| compound | space group | system | method | remark | result |
|---|---|---|---|---|---|
| cubic lanthanum rhodium gallium oxide (La3Rh2Ga3O12) | Ia-3d | - | ML-r2SCAN | - | formation energy from the elements -2.46 eV atom⁻¹ |
| monolayer α-In2Se3 (tetrahedral In down) on 1T-TaSe2 | - | - | ML-r2SCAN+rVV10 with HSE06 band edges | this method failed a lab check | E_c − E_F at the interface 0.92 eV |
| amorphous Co68W19Ni13 | - | - | ML-r2SCAN | a learned potential made the glass; the modulus is about 15% above a fully relaxed glass's | elastic modulus 177 GPa |
| GaN–amorphous Si0.7Sc0.3N1.23 interface | - | - | ML-r2SCAN with hybrid band edges | a learned potential made the glass; this method failed a lab check | conduction-band offset (Si0.7Sc0.3N1.23 minus GaN) 1.41 eV |
| amorphous 53CaO·47HfO2 | - | - | ML-r2SCAN | a learned potential made the glass | static relative permittivity ε_r 15.6 |
| PbS2 | Pa-3 | - | ML-r2SCAN+rVV10 | - | predicted energy band gap 0.83 eV |
| SrSm3 | P63/mmc | (0001) surface | ML-r2SCAN | - | work function 3.04 eV |
| Ca(OH)Cl·2H2O | P4/nmm | - | ML-HSE06 | - | high-frequency dielectric constant 2.49 |
| R-3m KLaTe2(0001) on P63/mmc BN(0001) | - | - | ML-r2SCAN+rVV10 with HSE06 band edges | - | valence-band offset (KLaTe2 minus BN) 4.29 eV |
| amorphous Ta72Zr28 | - | - | ML-r2SCAN | a learned potential made the glass; the modulus is about 15% above a fully relaxed glass's | elastic modulus 104 GPa |
| Ta4GaC2 | P6/mmm | (10-13) surface | ML-r2SCAN | - | DFT-r2SCAN adsorption energy of atomic fluorine -2.46 eV |
| (100) monoclinic Li2CaSnSe2S2 surface | C2 | - | ML-r2SCAN | - | ionization potential 6.09 eV |
| CuVO3 | R-3 | Ga on V's site | an ML model of the study of a defect (r2SCAN, against HSE06's band edges) | further charges may be stable | defect formation energy at mid-gap under the most favorable growth conditions 1.51 eV |
| SrLa2Al2O7 | I4/mmm | - | ML-r2SCAN | - | isotropic average of the lattice thermal conductivity tensor at room temperature without isotopic disorder (phonon Boltzmann equation, r2SCAN meta-GGA) 7.7 W/mK |
| orthorhombic La2O2(CO3) | Ama2 | antisite C on the O sublattice | ML-HSE06 | further charges may be stable | (0/-) CTL above the VBM 3.47 eV |
| Cs3NbF7 | Cm | (101) surface, from the bulk band edges | ML-r2SCAN | - | ionization potential 2.72 eV |
| trigonal nickel oxide (NiO2) | P-3m1 | Al on the Ni site | an ML model of the study of a defect (r2SCAN+rVV10, against HSE06's band edges, with one trapped carrier's self-interaction removed) | further charges may be stable | defect formation energy at mid-gap under the most favorable growth conditions 1.48 eV |
| (100) tetragonal LiGaSi2As4 surface | I-4 | - | ML-r2SCAN | - | ionization potential 4.93 eV |
| amorphous Zn61Al24Ni15 oxide | - | - | ML-r2SCAN | a learned potential made the glass | static relative permittivity ε_r 11.3 |
| amorphous Ge18As22Se60 | - | - | an ML model of a learned potential | - | density ρ 4.09 g/cm^3 |
| cubic Al(N3)3 | Pm-3m | temperature: 300 | ML-r2SCAN | - | isotropic average of the lattice thermal conductivity tensor at room temperature without isotopic disorder (phonon Boltzmann equation, r2SCAN meta-GGA) 1.63 W/mK |
| orthorhombic lanthanum chromium oxide (La2Cr3O12) | Fddd | - | ML-r2SCAN+U and HSE06 | - | ε(0) 10.1 |
| Al-ended AlB2(0001) covered by TiN(001) | - | - | ML-r2SCAN+rVV10 | this method failed a lab check | interfacial cleavage energy 1.56 J/m² |
| tetragonal V4Ga5La intermetallic | P4/m | La–Ga antisite pair, charge: 0 | ML-r2SCAN | - | total energy change on exchanging the positions of two nearby atoms 2.92 eV |
| tetragonal yttrium cobalt phosphide (YCo2P2) | I4/mmm | - | ML-r2SCAN | without LO-TO splitting | highest-frequency Γ mode without LO–TO splitting 406 cm⁻¹ |
| triclinic lanthanum bismuth strontium oxide (La2BiSrO6) | P-1 | - | ML-r2SCAN+U+rVV10 | - | formation energy from the elements -2.88 eV atom⁻¹ |
| hexagonal Nd3N2Cl | P6_3/mmc | - | ML-r2SCAN | 4f levels left out | predicted energy band gap 0.00 eV |
| tetragonal Ga3MoPSO8 | I4/mmm | - | ML-r2SCAN+rVV10 | - | formation energy from the elements -1.84 eV atom⁻¹ |
| trigonal LiRuBi2 intermetallic | P-3m1 | - | ML-r2SCAN | - | bulk modulus B 59 GPa |
| amorphous W57In34Ca9 oxide | - | - | ML-r2SCAN+rVV10 | a learned potential made the glass | elastic modulus 51.2 GPa |
| rhombohedral mercury telluride (HgTe) | R-3 | Eu on the Te site | ML-r2SCAN+rVV10 with HSE06 band edges | further charges may be stable | (+/0) CTL above the VBM 0.46 eV |
| tetragonal strontium lanthanum gallium oxide (SrLa2Ga2O7) | I4/mmm | (112)-oriented surface, from the bulk band edges | ML-r2SCAN | - | ionization potential 5.02 eV |